Surrogate-model predictions for real and hypothetical materials (not simulated directly).

We ran ML-r2SCANh on Ba3CdPa2O9 (P-3m1, trigonal) and found that its optical dielectric constant is 4.00.
We ran ML-r2SCAN and r2SCAN+rVV10 on GaTe (P-6m2, hexagonal) and found that its optical dielectric constant is 8.5.
When Zn2SnGeP4 (I-4, tetragonal) is calculated with ML-r2SCAN, the optical dielectric constant is 10.5.
When ScIrO4 (P21/c, monoclinic) is calculated with ML-PBEsol+U, the optical dielectric constant is 16.6.
When Mg2Nb2O7 (P2/m, monoclinic) is calculated with ML-PBE0, the optical dielectric constant is 3.52.
We ran ML-HSE06, on the structure from r2SCAN+U on GdTiNbO6 (P312, trigonal) and found that its optical dielectric constant is 4.56.
When MgV2ZnO7 (R-3, rhombohedral) is calculated with ML-HSE06, the optical dielectric constant is 3.91.
When Nd7Mo7O30 (R-3, rhombohedral) is calculated with ML-HSE06, the optical dielectric constant is 4.99.